Note: every value here is a machine-learned estimate of the named method's result; none was calculated or measured. Some random noise has been added.

Method: ML-DFT-HSE06; property: binding energy (neutral pair from neutral constituents, energy released on pairing); structure: a complex of the Al interstitial and the Zn interstitial (Al_i–Zn_i) in h-BN (No. 194); value: 3.4 eV.
For a system consisting of the Va_In–Ti_In center in CuAu-I ordered In0.5Ga0.5As (P-4m2, No. 115, modeled as an ordered alloy), the ML-DFT-HSE06 pairing energy (positive means attraction) for neutral defects is about 0.5 eV.
In the ML-DFT-HSE06 description of Cl on Se's site next to interstitial B in zinc-blende ZnSe (F-43m), the binding energy of the complex (positive = bound) for neutral pair from neutral constituents is 1.40 eV.
ML-DFT-HSE06 binding energy Eb (energy released on pairing) for neutral defects for the vacancy-C pair (V_Cd–C_Cd) in zinc blende CdTe (F-43m, No. 216): about 1.4 eV.
In the ML-DFT-HSE06 description of the S–Zr complex (S_{As}–Zr_{i}) in CuAu-I ordered In0.5Ga0.5As (an ordered alloy), the binding energy Eb (neutral defects, energy cost of separating the pair) is 0.3 eV.
[ML-DFT-HSE06] The binding energy (neutral defects, positive if bound) for a zinc–silicon defect pair (Zn$_{i}$–Si$_{S}$) in 2H-WS$_{2}$ (P6$_{3}$/mmc) is about 2.2 eV.
Applied to a defect pair of Ti in an interstitial position and substitutional H on the N site (Ti$_\text{i}$–H$_\text{N}$) in beta-Si$_{3}$N$_{4}$, ML-DFT-HSE06 gives the pairing energy for neutral defects (> 0 is attractive) as 2.60 eV.
Within the ML-DFT-HSE06 approximation, the binding energy (positive if they attract) (between neutral defects) for the (Al<sub>Y</sub> + Li<sub>i</sub>) complex in cubic Y<sub>2</sub>O<sub>3</sub> (Ia-3) takes the value 1.7 eV.
Based on ML-DFT-HSE06, the association energy for neutral pair from neutral constituents (positive if bound) for F replacing Te complexed with Li replacing Zn in cubic zinc telluride (No. 216) is estimated at 2.23 eV.
Going by ML-DFT-HSE06, the E_bind (neutral defects, energy released on pairing) for Cl on N's site next to Pd on Al's site in wurtzite AlN (P63mc) should be 3.3 eV.
Based on ML-DFT-HSE06, the E_bind (positive if bound) for neutral defects for gold at the zinc position neighboring a vanadium interstitial defect in cubic zinc sulfide is estimated at 3.56 eV.
The E<sub>bind</sub> for neutral defects (positive = bound) that ML-DFT-HSE06 assigns to P<sub>Sr</sub>–Nb<sub>i</sub> in tetragonal TiSrO<sub>3</sub> (I4/mcm, tetragonal) is about 3.67 eV.
Our ML-DFT-HSE06 estimate of the binding energy (positive if they attract) (between neutral defects) for the (Ta_i–Sb_O) defect complex in sinoite (Si2N2O) is about 4.9 eV.
When Ru on Al's site next to interstitial Mo in zinc-blende AlAs (F-43m) is treated with ML-DFT-HSE06, the binding energy E_b for neutral defects (isolated defects minus complex) is 1.51 eV.
Within the ML-DFT-HSE06 approximation, the binding energy of the complex (positive means attraction) for neutral pair from neutral constituents for Cd on In's site next to interstitial S in zinc-blende InP (F-43m) takes the value about 0.3 eV.
